Predictions of a model fitted to DFT for known or invented materials:

| Formula | Space group | Case | Functional | Result |
|---|---|---|---|---|
| Tm3O4F | R-3m | at 300 K | ML-DFT (r2SCAN) | isotopically pure κph 3.2 W/(m K) |
| K2CuAlAs2 | Ibam | temperature: 300 | ML-r2SCAN+rVV10 | average LTC at 300 K excluding isotope scattering, from r2SCAN Boltzmann transport calculations 2.1 W/(m K) |
| Mg3Ti3Al4Cd3PS15 | P2 | temperature: 300 | ML-DFT (r2SCAN) | average LTC at 300 K excluding isotope scattering, from r2SCAN Boltzmann transport calculations 4 W/(m K) |
| Cu2FeInSe4 | P-4m2 | - | ML-DFT (r2SCAN) | average LTC at 300 K excluding isotope scattering, from r2SCAN Boltzmann transport calculations 6 W/(m K) |
| Y6ScInO14 | Cmcm | at 300 K | ML-DFT (r2SCAN) | isotopically pure κph 6 W/(m K) |
| infinite-layer CuCaO2 | - | 300 K | ML-r2SCAN+U | isotopically pure κph 11 W/(m K) |
| Ba5VPN4 | Cmce | 300 K | ML-r2SCAN+rVV10 | isotopically pure κph 1.2 W/(m K) |
| IrPTe | P213 | 300 K | ML-DFT (r2SCAN) | isotopically pure κph 36 W/(m K) |